# Output of a DFT surrogate for possibly hypothetical materials (not calculations)

Cu2ZnSiO4 in Pmn2_1, No. 31, Cu vacancy migration, ion charge: 1, path: the easiest by ML-r²SCAN on a learned potential's paths -> migration energy ΔEm 0.48 eV
In2Te3 in R-3c, Te migration by the vacancy mechanism, charge: -2, path: the easiest by ML-r²SCAN on a learned potential's paths -> migration energy ΔEm 0.78 eV
LaSiBO5 stillwellite in P3_1, No. 144, Si vacancy migration, ion charge: 3, path: the easiest by ML-r²SCAN on a learned potential's paths -> migration energy ΔEm 2.43 eV
BaZrO3 in Pnma, No. 62, Ba vacancy migration, ion charge: 2, path: the easiest by ML-HSE06 on a learned potential's paths -> migration energy ΔEm 3.52 eV
Rb2GdHgSe2O9 in P1, No. 1, Se vacancy migration, ion charge: 1, path: the easiest by ML-r²SCAN on a learned potential's paths -> migration energy ΔEm 1.56 eV
Sr2Ge in Fm-3m, No. 225, Sr vacancy migration, ion charge: 2, path: the easiest by ML-r²SCAN on a learned potential's paths -> migration energy ΔEm 0.50 eV
Ba2MnPtO6 in P-3m1, No. 164, Pt vacancy migration, ion charge: 2, path: the easiest by ML-HSE06 on a learned potential's paths -> migration energy ΔEm 2.73 eV
KPa(PO4)2 in P-3, No. 147, interstitial Pa diffusion, ion charge: 2, path: the easiest by ML-r²SCAN on a learned potential's paths -> migration energy ΔEm 2.07 eV
Y2Mg5GaPd in P4/mmm, No. 123, Ga vacancy migration, path: the easiest by ML-r²SCAN on a learned potential's paths -> migration energy ΔEm 1.68 eV
Ba3AgO6 in R-3, No. 148, Ba vacancy migration, ion charge: 2, path: the easiest by ML-HSE06 on a learned potential's paths -> migration energy ΔEm 1.03 eV
TiO2 in P42/mnm, O migration by the vacancy mechanism, charge: -2, path: the easiest by ML-HSE06 on a learned potential's paths -> migration energy ΔEm 1.02 eV
HgS in F-43m, No. 216, Hg vacancy migration, ion charge: 2, path: the easiest by ML-r²SCAN on a learned potential's paths -> migration energy ΔEm 0.69 eV
BaSO4 in P-43m, No. 215, interstitial Ba diffusion, ion charge: 2, path: the easiest by ML-HSE06 on a learned potential's paths -> migration energy ΔEm 0.72 eV
HfGeNbN4 in C2221, Nb migration by the vacancy mechanism, path: the easiest by ML-r²SCAN on a learned potential's paths -> migration energy ΔEm 3.29 eV
Ti2TaC in C2/m, Ti migration by the interstitial mechanism, path: the easiest by ML-r²SCAN on a learned potential's paths -> migration energy ΔEm 0.52 eV
MgGa2O4 in Fd-3m, No. 227, interstitial Mg diffusion, ion charge: 2, path: the easiest by ML-r²SCAN on a learned potential's paths -> migration energy ΔEm 0.51 eV